Estimates for ideal, clean interfaces

hexagonal MoS2(0001) with a ScNi2(111) overlayer was studied in ML-estimated r2SCAN+rVV10 (remark: this method failed a lab check: work of separation), where its work of separation equals 1.64 J/m².

LaSF(101) with a FeSe2(101) overlayer was studied in ML-estimated r2SCAN+rVV10, where its work of separation equals 0.97 J/m².

B6P(10-11) with a V2AlC(10-10) overlayer was studied in ML-estimated r2SCAN+rVV10 (remark: this method failed a lab check: work of separation), where its work of separation equals 2.15 J/m².

Within ML-estimated r2SCAN+rVV10, LaGa2(0001) with an Y2C(0001) overlayer is found to have a work of separation of 2.63 J/m².

Mn2Au(103) with a NiTe2(0001) overlayer was studied in ML-estimated r2SCAN+rVV10, where its work of separation equals 1.46 J/m².

CoPt(101) with a BaPd(010) overlayer was studied in ML-estimated r2SCAN+rVV10, where its work of separation equals 1.96 J/m².

ZnF2(100) with a CdAs2O6(10-10) overlayer was studied in ML-estimated r2SCAN+rVV10, where its work of separation equals 0.23 J/m².

Within ML-estimated r2SCAN+rVV10, P63mc MoN(10-10) on Pnma ZrPtGe(100) is found to have a work of separation of 3.94 J/m².